# Approximate values from a learned model for real and hypothetical materials (not first-principles results)

ML-r2SCAN+rVV10 predicts that the interface between strontium(111) and tungsten dioxide (111) (remark: this method failed a lab check) has a work of separation of 2.1 J/m².
ML-r2SCAN+rVV10 gives the interface between nickel(111) and Mo-terminated dimolybdenum boride (001) (remark: this method failed a lab check) a work of separation of 5.2 J/m².
ML-r2SCAN+rVV10 predicts that the interface between bismuth(0001) and hafnium disilicide (101) (remark: this method failed a lab check) has a work of separation of 0.8 J/m².
ML-r2SCAN+rVV10 gives the interface between CuPd(110) and TaN-terminated ditantalum nitride (112̄1) (remark: this method failed a lab check) a work of separation of 3.9 J/m².
ML-r2SCAN+rVV10 gives the interface between AgMg(110) and tin dioxide (100) (remark: this method failed a lab check) a work of separation of 2.0 J/m².
ML-r2SCAN+rVV10 gives the interface between vanadium(110) and magnesium fluoride (110) (remark: this method failed a lab check) a work of separation of 0.9 J/m².
ML-r2SCAN+rVV10 predicts that the interface between niobium(110) and scandium disilicate (110) (remark: this method failed a lab check) has a work of separation of 1.5 J/m².
ML-r2SCAN+rVV10 predicts that the interface between palladium(111) and W-terminated ditungsten boride (001) (remark: this method failed a lab check) has a work of separation of 5.4 J/m².
ML-r2SCAN+rVV10 gives the interface between bismuth(0001) and tantalum(V) nitride (011) (remark: this method failed a lab check) a work of separation of 0.5 J/m².
ML-r2SCAN+rVV10 predicts that the interface between ruthenium(0001) and 4H-structured silicon carbide (101̄0) (remark: this method failed a lab check) has a work of separation of 3.7 J/m².
ML-r2SCAN+rVV10 gives the interface between tungsten(110) and titanium monosilicide (110) (remark: this method failed a lab check) a work of separation of 4.1 J/m².
ML-r2SCAN+rVV10 predicts that the interface between CuAu(101) and magnesium fluoride (101) (remark: this method failed a lab check) has a work of separation of 0.5 J/m².
ML-r2SCAN+rVV10 predicts that the interface between platinum(001) and zirconium carbide (001) (remark: this method failed a lab check) has a work of separation of 3.7 J/m².
ML-r2SCAN+rVV10 predicts that the interface between ruthenium(0001) and brookite-structured titanium dioxide (110) (remark: this method failed a lab check) has a work of separation of 1.4 J/m².
ML-r2SCAN+rVV10 predicts that the interface between scandium trialuminide (111) and baddeleyite-structured hafnium oxide (001) (remark: this method failed a lab check) has a work of separation of 1.5 J/m².
ML-r2SCAN+rVV10 gives the interface between barium(110) and strontium fluoride (110) (remark: this method failed a lab check) a work of separation of 0.6 J/m².